A fitted model's guesses for real and hypothetical materials (not simulated directly).

Q: What does ML-r²SCAN with HSE06 band edges give for HfGa3 on 4H-SiC(000-1) (remark: this method failed a lab check)?
A: The electron injection barrier is 1.85 eV.

Task: estimate the ML-r²SCAN with HSE06 band edges result for the WNi$_{4}$/Ge(110) interface (remark: this method failed a lab check).
Answer: electron injection barrier 0.58 eV

Task: estimate the ML-r²SCAN with HSE06 band edges result for YSn3 on 4H-SiC(000-1) (remark: this method failed a lab check).
Answer: electron injection barrier 2.32 eV

Task: estimate the ML-r²SCAN with HSE06 band edges result for the Nb$_{3}$Ga$_{2}$/diamond(111) interface (remark: this method failed a lab check).
Answer: electron injection barrier 4.02 eV

Q: What does ML-r²SCAN with HSE06 band edges give for LaTe on diamond(110) (remark: this method failed a lab check)?
A: The electron injection barrier is 3.92 eV.

Task: estimate the ML-r²SCAN with HSE06 band edges result for the MoNi$_{4}$/CdS(10$\bar{1}$0) interface (remark: this method failed a lab check).
Answer: electron injection barrier 0.20 eV

Task: estimate the ML-r²SCAN with HSE06 band edges result for the HfNi$_{2}$Ga/ZnS(110) interface (remark: this method failed a lab check).
Answer: electron injection barrier 1.27 eV

Task: estimate the ML-r²SCAN with HSE06 band edges result for the ZrZn$_{2}$/Ge(110) interface (remark: this method failed a lab check).
Answer: electron injection barrier 0.46 eV

Q: What does ML-r²SCAN with HSE06 band edges give for the NiAs$_{2}$/F-terminated diamond(001) interface (remark: this method failed a lab check)?
A: The electron injection barrier is 1.78 eV.

Task: estimate the ML-r²SCAN with HSE06 band edges result for the ZrOs/Si(110) interface, with interfacial Ga (remark: this method failed a lab check).
Answer: electron injection barrier 0.39 eV

Task: estimate the ML-r²SCAN with HSE06 band edges result for LaTe on SiGe(001) (remark: this method failed a lab check).
Answer: electron injection barrier 0.63 eV

Q: What does ML-r²SCAN with HSE06 band edges give for the Rh/ZnO(10$\bar{1}$0) interface (remark: this method failed a lab check)?
A: The electron injection barrier is 0.42 eV.